{"formula": "Mo3La2O12", "sg": "#15", "xc": "ML-r2SCAN", "second-order elastic constant C66 [GPa]": 26.9}
{"formula": "Zr2Gd3", "sg": "#136", "xc": "ML-r2SCAN", "second-order elastic constant C66 [GPa]": 31.5}
{"formula": "MoCoSe4", "sg": "#64", "xc": "ML-r2SCAN+rVV10", "second-order elastic constant C66 [GPa]": 12.8}
{"formula": "Y5P7", "sg": "#12", "xc": "ML-r2SCAN", "second-order elastic constant C66 [GPa]": 52.8}
{"formula": "AlNi3", "sg": "#59", "xc": "ML-r2SCAN", "second-order elastic constant C66 [GPa]": 95.5}
{"formula": "Ga4PdSc5", "sg": "#123", "xc": "ML-r2SCAN", "second-order elastic constant C66 [GPa]": 71.9}
{"formula": "YLa4N4", "sg": "#12", "xc": "ML-r2SCAN", "second-order elastic constant C66 [GPa]": 54.7}
{"formula": "TbVB4", "sg": "Pbam", "xc": "ML-r2SCAN", "second-order elastic constant C66 [GPa]": 223.1}
{"formula": "PdCrNaO4", "sg": "#74", "xc": "ML-r2SCAN+U", "second-order elastic constant C66 [GPa]": 30.3}
{"formula": "NiSnSe", "sg": "Pca21", "xc": "ML-r2SCAN", "second-order elastic constant C66 [GPa]": 53.0}
{"formula": "AlAgNi6", "sg": "#139", "xc": "ML-r2SCAN", "second-order elastic constant C66 [GPa]": 93.5}
{"formula": "Pd2CuGa9Zr7", "sg": "#1", "xc": "ML-r2SCAN", "second-order elastic constant C66 [GPa]": 83.0}
{"formula": "SrCaBeSb2", "sg": "Cmc21", "xc": "ML-r2SCAN+rVV10", "second-order elastic constant C66 [GPa]": 43.0}
{"formula": "CoPt2Sb", "sg": "#139", "xc": "ML-r2SCAN", "second-order elastic constant C66 [GPa]": 82.8}
{"formula": "MgPbAsO4", "sg": "#2", "xc": "ML-r2SCAN", "second-order elastic constant C66 [GPa]": 28.8}
{"formula": "CaCsPS4", "sg": "#62", "xc": "ML-r2SCAN+rVV10", "second-order elastic constant C66 [GPa]": 10.0}
{"formula": "Ir2GeP", "sg": "#26", "xc": "ML-r2SCAN", "second-order elastic constant C66 [GPa]": 110.5}
{"formula": "IrHfSe4", "sg": "#36", "xc": "ML-r2SCAN+rVV10 and r2SCAN", "second-order elastic constant C66 [GPa]": 19.6}
{"formula": "Al4CuPtY2", "sg": "#38", "xc": "ML-r2SCAN", "second-order elastic constant C66 [GPa]": 103.4}
{"formula": "NbPCl2F16", "sg": "#4", "xc": "ML-r2SCAN+rVV10", "second-order elastic constant C66 [GPa]": 3.5}
{"formula": "Fe2La2O3Te2", "sg": "#139", "xc": "ML-r2SCAN", "second-order elastic constant C66 [GPa]": 65.8}
{"formula": "IrNi2Au5", "sg": "#139", "xc": "ML-r2SCAN", "second-order elastic constant C66 [GPa]": 46.8}
{"formula": "V14MoRh", "sg": "P4/mmm", "xc": "ML-r2SCAN", "second-order elastic constant C66 [GPa]": 31.5}
{"formula": "CoLi2AsS4", "sg": "#7", "xc": "ML-r2SCAN and HSE06", "second-order elastic constant C66 [GPa]": 20.8}